Predictions of a model fitted to DFT for known or invented materials (not first-principles results).

ML-DFT-r2SCAN run on Hf4P5 in I4/m, neutral Hf vacancy, Hf-rich finished: defect formation energy = 4.5 eV
ML-DFT-r2SCAN run on BaSr₃CaSi₂N₆ in C2/c, V_Sr×, μ_Sr at the Sr-rich limit finished: defect formation energy = 4.8 eV